Estimates for ideal, clean interfaces

According to ML-estimated r2SCAN+rVV10, cubic Cu3TaS4 (100) with a cubic Si (100) overlayer has a work per unit area to separate the interface into two free surfaces of 0.81 J/m².

According to ML-estimated r2SCAN+rVV10, P-3m1 HfTe2(0001) on Pm-3m YZn(100) has a work per unit area to separate the interface into two free surfaces of 1.63 J/m².

According to ML-estimated r2SCAN+rVV10, P6/mmm YSi2(11-20) on P4/nmm BaZrN2(001) (remark: this method failed a lab check: work of separation) has a work per unit area to separate the interface into two free surfaces of 0.72 J/m².

According to ML-estimated r2SCAN+rVV10, Ti(0001) on NiSi2(111) (fluorite structure) (remark: this method has passed no lab check, and failed one on pairs that react) has a reversible work per unit area to separate the interface into two free surfaces of 3.97 J/m².

At the ML-estimated r2SCAN+rVV10 level, orthorhombic LaYO3 (001) with a hexagonal HfB2 (10-11) overlayer (remark: this method failed a lab check: work of separation) shows a work per unit area to separate the interface into two free surfaces of 1.97 J/m².

According to ML-estimated r2SCAN+rVV10, Pm-3m PrHg(111) on Pm-3m HfRu(100) has a work per unit area to separate the interface into two free surfaces of 3.35 J/m².

At the ML-estimated r2SCAN+rVV10 level, B2 YbIn (100) with a hexagonal WB2 (0001) overlayer shows a work per unit area to separate the interface into two free surfaces of 3.32 J/m².

At the ML-estimated r2SCAN+rVV10 level, Fe (110)/LiNbO3 (11−20) (remark: this method failed a lab check: a work of adhesion's change between two substrates) shows a reversible work per unit area to separate the interface into two free surfaces of 1.5 J/m².

At the ML-estimated r2SCAN+rVV10 level, B1 NdS (100) with a tetragonal MoSi2 (001) overlayer shows a work per unit area to separate the interface into two free surfaces of 1.72 J/m².

According to ML-estimated r2SCAN+rVV10, P63/mmc Hf3Al3C5(0001) on Cmcm V2B3(010) has a work per unit area to separate the interface into two free surfaces of 3.65 J/m².

At the ML-estimated r2SCAN+rVV10 level, tetragonal InGaSb2 (100) [zincblende (110)] with a monoclinic Zn2V2O7 (021) overlayer shows a work per unit area to separate the interface into two free surfaces of 0.7 J/m².

At the ML-estimated r2SCAN+rVV10 level, orthorhombic TaVO5 (101) with a hexagonal HfB2 (11-20) overlayer (remark: this method failed a lab check: work of separation) shows a work per unit area to separate the interface into two free surfaces of 1.79 J/m².

At the ML-estimated r2SCAN+rVV10 level, inverse perovskite Ti3AlN (110) with a hexagonal Hf5Al3N (10-11) overlayer shows a work per unit area to separate the interface into two free surfaces of 3.86 J/m².

At the ML-estimated r2SCAN+rVV10 level, I41md NbP(101) on Fm-3m NdTe(100) shows a work per unit area to separate the interface into two free surfaces of 2.02 J/m².

According to ML-estimated r2SCAN+rVV10, orthorhombic HfSi2 (010) with a Mn5Si3-type Ti5Si3 (10-10) overlayer has a work per unit area to separate the interface into two free surfaces of 4.4 J/m².

According to ML-estimated r2SCAN+rVV10, cubic CdTe (111)B with a trigonal CaMg2Sb2 (0001) overlayer has a work per unit area to separate the interface into two free surfaces of 0.86 J/m².